Machine-learning estimates for real and hypothetical materials (not simulated directly).

When KTi2O4(100) (space group Pnma, #62) is calculated with ML-r²SCAN, the surface energy γ is 0.65 J/m2. We ran ML-r²SCAN+rVV10 on Ca2RhBi2 (space group C2/m, #12) and found that its formation energy is -0.73 eV atom⁻¹. We ran ML-r²SCAN+rVV10 on Fm-3m NaI(100) on P6/mmm HfB2(0001), fit 2 (remark: this method failed a lab check) and found that its interfacial work of separation is 0.96 J/m2. We ran ML-r²SCAN on amorphous Co70Si19Fe11 (remark: a learned potential made the glass) and found that its mass per unit volume is 7.90 g/cc. When an YSn3 contact on diamond(001) is calculated with ML-r²SCAN with HSE06 band edges (remark: this method failed a lab check), the Schottky barrier Φn is 4.45 eV. We ran ML-HSE on Be4Se3S(110) (space group Pmn2_1, #31) (from the bulk band edges) and found that its valence band maximum below the vacuum level is 6.55 eV. We ran ML-r²SCAN+rVV10 on Rb2AcInS4 (space group P2/m, #10) and found that its hole mass is 1.43 mₑ. When a stack with a mixed oxide of europium (75%) and magnesium (25%) between amorphous SiO2 and amorphous HfO2 is calculated with ML-r²SCAN (remark: a learned potential made the glass; this method failed a lab check; the HfO2 is largely crystalline), the threshold voltage shift is -0.402 V.